Calculated results with some random noise added

Crystal  Space group  Case  Theory  Remark  Result
HfZrO₄  Pc  (V_Hf–V_O) defect complex, ordered alloy phase  approximate hybrid DFT (HSE06)  v_Hf can rearrange into a lower defect  binding energy (positive if they attract) (v_Hf(-4) + v_O(+1) → v_Hf–v_O(-3)) 2.12 eV
beta-Si3N4  P63/m  Ti on Si's site next to a vacancy of Si  approximate hybrid DFT (HSE06)  the host may rearrange around Ti_Si–v_Si(-2); Ti_Si–v_Si can rearrange into a lower defect; v_Si can rearrange into a lower defect  binding energy (positive if they attract) (Ti_Si(0) + v_Si(-2) → Ti_Si–v_Si(-2)) 0.82 eV
wurtzite GaN  -  (C_Ga–Li_Ga) defect complex  approximate hybrid DFT (HSE06)  -  binding energy (positive if they attract) (C_Ga(+1) + Li_Ga(0) → C_Ga–Li_Ga(+1)) 1.47 eV
4H-SiC  -  (Cᵢ–Oᵢ) defect complex  approximate hybrid DFT (HSE06)  -  binding energy (positive if they attract) (C_i(+1) + O_i(0) → C_i–O_i(+1)) 2.55 eV
wurtzite AlN  P63mc  Ge on Al's site next to interstitial N  approximate hybrid DFT (HSE06)  -  binding energy (positive if they attract) (Ge_Al(+1) + N_i(+1) → Ge_Al–N_i(+2)) -0.77 eV
2H-WS2  P63/mmc  Re on W's site next to interstitial H  approximate hybrid DFT (HSE06)  the donor level of Re_W is probably too deep  binding energy (positive if they attract) (Fermi level at the conduction band's bottom) 0.82 eV
α-quartz SiO₂  P3₂21  (S_O–Zr_Si) defect complex  approximate hybrid DFT (HSE06)  some electrons of S_O–Zr_Si(-2) may be the host's own  binding energy (positive if they attract) (S_O(0) + Zr_Si(-1) + e⁻ → S_O–Zr_Si(-2)) 1.49 eV
wurtzite ZnO  -  (In_Zn–Hᵢ) defect complex  approximate hybrid DFT (HSE06)  -  binding energy (positive if they attract) (between neutral defects) -0.15 eV
InGaZnO₄  P2/m  (Sn_Ga–Oᵢ) defect complex, ordered alloy phase  approximate hybrid DFT (HSE06)  Sn_Ga–O_i(+1) is lower with its parts further apart  binding energy (positive if they attract) (Sn_Ga(+1) + O_i(0) → Sn_Ga–O_i(+1)) -0.71 eV
beta-Ga₂O₃  C2/m  (N_O–Hᵢ) defect complex  approximate hybrid DFT (HSE06)  -  binding energy (positive if they attract) (Fermi level at the conduction band's bottom) 1.67 eV
rutile TiO₂  P4₂/mnm  (Al_Ti–V_O) defect complex  approximate hybrid DFT (HSE06)  sensitive to the host's soft mode  binding energy (positive if they attract) (Fermi level at mid-gap) 0.34 eV
monoclinic HfO2  P21/c  Ba on Hf's site next to Lu on Hf's site  approximate hybrid DFT (HSE06)  -  binding energy (positive if they attract) (Ba_Hf(-2) + Lu_Hf(-1) → Ba_Hf–Lu_Hf(-3)) -0.44 eV
monoclinic ZrO₂  -  (Cl_O–La_Zr) defect complex  approximate hybrid DFT (HSE06)  -  binding energy (positive if they attract) (Cl_O(+1) + La_Zr(-1) → Cl_O–La_Zr(0)) 0.39 eV
h-BN  P6₃/mmc  (Hᵢ–Hᵢ) defect complex  approximate hybrid DFT (HSE06)  H_i–H_i(+2) is lower with its parts further apart  binding energy (positive if they attract) (H_i(+1) + H_i(+1) → H_i–H_i(+2)) -1.16 eV
diamond-cubic Ge  Fd-3m  Al on Ge's site next to In on Ge's site  approximate hybrid DFT (HSE06)  -  binding energy (positive if they attract) (Al_Ge(-1) + In_Ge(-1) + h⁺ → Al_Ge–In_Ge(-1)) -0.33 eV
hexagonal La₂O₃  P3̄m1  (F_O–Oᵢ) defect complex  approximate hybrid DFT (HSE06)  the host may rearrange around F_O–O_i(+2); the host may rearrange around O_i(+2)  binding energy (positive if they attract) (Fermi level at the host's own trapped hole's level) -0.71 eV